Machine-learning estimates, not calculations

- baddeleyite-type hafnium oxide, niobium–titanium defect pair (Nb_Hf–Ti_Hf): ML-predicted HSE06 binding energy (positive if they attract) (Nb_Hf(+1) + Ti_Hf(-1) → Nb_Hf–Ti_Hf(0)) 0.34 eV
- 4H-silicon carbide (P63mc), cobalt–hydrogen defect pair (Co_i–H_i): estimated HSE06 binding energy (positive if they attract) (Co_i(0) + H_i(-1) → Co_i–H_i(-1)) 0.68 eV